Neural-network predictions for known or invented materials.

[ML-r2SCAN] La4Mg2SiSnC2 in P-4m2, No. 115: mean sound speed = 3.17 km/s
[ML-r2SCAN] titanium gallium cobalt germanide (Ti2Ga5Co2Ge5) in P3, No. 143: mean sound speed = 3.40 km/s
[ML-r2SCAN+rVV10] lanthanum hafnium oxide (La3HfO) in Pm-3m, No. 221: mean sound speed = 2.32 km/s
[ML-r2SCAN+U] Cs4HClF2 in P2/m, No. 10: mean sound speed = 1.58 km/s
[ML-r2SCAN] Zr-Ni compound ZrNi5 in P42/mnm, No. 136: mean sound speed = 3.58 km/s
[ML-r2SCAN] Y2Sc3Ru17Pt3 in Cm: mean sound speed = 3.01 km/s
[ML-r2SCAN] Ta-Ti-Co-W compound Ta5TiCo24W9 in P3m1, No. 156: mean sound speed = 3.25 km/s
[ML-r2SCAN] SrHf2Mo2RuS8 in Cm, No. 8: mean sound speed = 2.75 km/s
[ML-r2SCAN] Ti4SbGeN2 in P-6m2, No. 187: mean sound speed = 3.75 km/s
[ML-r2SCAN+rVV10] Ra6P2N in P21/c: mean sound speed = 1.45 km/s
[ML-r2SCAN] barium magnesium tin sulfide (BaMgSnS4) in P21/m, No. 11: mean sound speed = 2.42 km/s
[ML-r2SCAN] Ti-Ni-In compound TiNi5In2 in I4/mmm, No. 139: mean sound speed = 3.12 km/s
[ML-r2SCAN+rVV10] GdScMoSe4S in Pnma, No. 62: mean sound speed = 2.83 km/s
[ML-r2SCAN] Ca-Mg-In-Al compound CaMgInAl in Pmmm, No. 47: mean sound speed = 3.30 km/s
[ML-r2SCAN+rVV10] silver zinc potassium iodide (Ag2Zn7K8I6) in C2/m, No. 12: mean sound speed = 1.70 km/s
[ML-r2SCAN+rVV10] Hf2TiV3Se5S6 in C2/m, No. 12: mean sound speed = 2.57 km/s
[ML-r2SCAN] Ba10Ca2Mg3Ag9Sn20Rh6 in P4/mmm: mean sound speed = 2.15 km/s
[ML-r2SCAN] Mn2V2Zn3Ni2Bi3 in R3m, No. 160: mean sound speed = 2.24 km/s
[ML-r2SCAN+rVV10] Ca4PTe2S in P2/m, No. 10: mean sound speed = 3.17 km/s
[ML-r2SCAN+U] Ga2TiF8 in I-4m2: mean sound speed = 3.12 km/s
[ML-r2SCAN] K8Ru3Cl2F26 in P42/mnm: mean sound speed = 2.04 km/s
[ML-r2SCAN] Ti4SiC2As in P-6m2: mean sound speed = 5.35 km/s
[ML-r2SCAN] terbium iridium germanide (TbIrGe2) in Immm, No. 71: mean sound speed = 2.66 km/s
[ML-r2SCAN] nickel palladium germanide (Ni3PdGe4) in P21/m, No. 11: mean sound speed = 3.09 km/s